Output of a DFT surrogate for real and hypothetical materials (not calculations)

## tetragonal AuBiSbY in #129, neutral Y vacancy, Y-rich conditions
ML-r2SCAN results
defect formation enthalpy ΔHf: 3.8 eV

## film of TiN(100) [Fm-3m] on CaZn2As2(0001) [P-3m1], fit 2
ML-r²SCAN+rVV10 with HSE06 band edges results
remark: this method failed a lab check
φBn: 0.5 eV

## monoclinic Dy2N3Sc2 in #12, neutral N vacancy, N-rich conditions
ML-r2SCAN results
defect formation enthalpy ΔHf: 4.8 eV

## orthorhombic Ba2Si6Ta in #21
ML-r2SCAN results
estimated band gap Eg: 0.0 eV

## PdZn/c-BN(110)
ML-r2SCAN results
interface energy per unit area: 4.0 J/m²

## triclinic Cs3KRh4Se8 in #2
ML-r²SCAN+rVV10 results
estimated band gap Eg: 0.8 eV

## trigonal Hf4La8O15Se5 in #164
ML-r2SCAN results
effective mass of electrons: 1.0 m_0

## hexagonal Ga2Ni in #194
ML-r2SCAN results
ωp: 6.5 eV